Machine-learning estimates, not calculations

compound & symmetry & system & theory & remark & result \\
\hline
zinc selenide ZnSe & - & diffusion of Zn-site Y via Zn vacancies, -1 charge state & ML-DFT-r2SCAN & - & migration barrier 1.66 eV \\
gallium nitride GaN & - & Si substitutional on N complexed with a H interstitial & ML-predicted DFT-HSE06 & shallow levels aren't counted & charge-state transition level (+2/+1) under the CBM 2.59 eV \\
monoclinic Ga$_{2}$O$_{3}$ & - & Y substitutional on Ga complexed with a H interstitial & estimated DFT-HSE06 & - & pairing energy ((Y$_\text{Ga}$-H$_\text{i}$)$^{+1}$ formed from Y$_\text{Ga}^{0}$ + H$_\text{i}^{+1}$, positive = bound) 0.13 eV \\
hafnon (HfSiO$_{4}$) & - & Sr substitutional on Hf complexed with a Zr substitutional on Si & ML-DFT-HSE06 & - & pairing energy ((Sr$_\text{Hf}$-Zr$_\text{Si}$)$^{-2}$ formed from Sr$_\text{Hf}^{-2}$ + Zr$_\text{Si}^{0}$, positive = bound) 0.09 eV \\
cadmium telluride CdTe & - & Br substitutional on Te complexed with a Na substitutional on Cd & estimated DFT-HSE06 & - & pairing energy (neutral defects, positive = bound) 2.25 eV \\
monoclinic ZrO$_{2}$ & #14 & N substitutional on O complexed with a W substitutional on Zr & ML-estimated DFT-HSE06 & - & pairing energy (Fermi level in the middle of the gap, positive = bound) 1.28 eV \\
ordered zinc-blende InGaAs$_{2}$ & - & interstitial Cr diffusion, +2 charge state & ML-estimated DFT-r2SCAN & - & migration barrier 0.61 eV \\
cubic Y$_{2}$O$_{3}$ & #206 & Hf substitutional on Y complexed with a Na interstitial & ML-estimated DFT-HSE06 & - & pairing energy ((Hf$_\text{Y}$-Na$_\text{i}$)$^{-1}$ formed from Hf$_\text{Y}^{-1}$ + Na$_\text{i}^{0}$, positive = bound) 0.36 eV \\
CaF2 & Fm-3m & Ag on Ca's site next to interstitial H & ML-estimated DFT-HSE06 & shallow levels aren't counted & charge-state transition level (0/-2) referenced to the VBM 6.57 eV \\
alpha-Al$_{2}$O$_{3}$ & #167 & As substitutional on O complexed with a Ge substitutional on Al & estimated DFT-HSE06 & - & pairing energy ((As$_\text{O}$-Ge$_\text{Al}$)$^{+3}$ formed from As$_\text{O}^{+2}$ + Ge$_\text{Al}^{+1}$, positive = bound) -0.2 eV \\
ZnS & F-43m & Ba migration by the interstitial mechanism, zinc-blende, charge +2 & estimated DFT-r2SCAN & - & migration barrier 1.12 eV \\
monoclinic indium gallium zinc oxide InGaZnO$_{4}$ & #10 & Na substitutional on In complexed with a Cr interstitial, chemically ordered alloy & ML-predicted DFT-HSE06 & - & pairing energy ((Na$_\text{In}$-Cr$_\text{i}$)$^{-1}$ formed from Na$_\text{In}^{-2}$ + Cr$_\text{i}^{+1}$, positive = bound) 1.47 eV \\
hexagonal La2O3 & P-3m1 & interstitial Li next to interstitial Na & estimated DFT-HSE06 & - & pairing energy (neutral defects, positive = bound) 0.45 eV \\
monoclinic hafnium zirconium oxide HfZrO$_{4}$ & #7 & Na substitutional on Hf complexed with a Ta substitutional on Hf, chemically ordered alloy & surrogate DFT-HSE06 & shallow levels aren't counted & charge-state transition level (-2/-3) referenced to the VBM 5.16 eV \\
alpha-quartz SiO2 & P3221 & Ga on Si's site next to interstitial vanadium (V, which isn't a vacancy) & ML-DFT-HSE06 & - & pairing energy ((Ga$_\text{Si}$-vanadium$_\text{i}$)$^{-1}$ formed from Ga$_\text{Si}^{-1}$ + vanadium$_\text{i}^{0}$, positive = bound) 0.49 eV \\
cubic In$_{2}$O$_{3}$ & - & Ca substitutional on In complexed with a Na substitutional on In & ML-estimated DFT-HSE06 & shallow levels aren't counted & charge-state transition level (+1/0) referenced to the VBM 0.41 eV \\